Estimates, from a fitted model

compound | ML-estimated elastic stiffness constant C11 [GPa]
Y3Co8Si4: 250
Fe0.91Mn0.09: 210
K3AgCr2O8: 53
Mg3Al6OsO14: 290
ZnF: 80
B2Te3: 42
Al0.94As0.06: 120
CrO: 230
Ho2Si2Se7: 74
Sc2Pd3F18: 53
IrI3: 43
HoCo0.3Ni1.7B2C (space group I4/mmm): 300
GdNi2Fe2B: 220
Pt0.7Rh0.3 (space group Fm-3m): 360
Ga13N2: 110
MgSi2NiO6: 270
TbB2Ni2O: 320
Tl3Te3As: 27
CsP: 31
Bi0.95Co0.05O2: 150
CsBaF3: 66
CuFI: 49
Co3NiSY: 200
cubic Co2.31MnGa0.69 (space group F-43m, No. 216): 210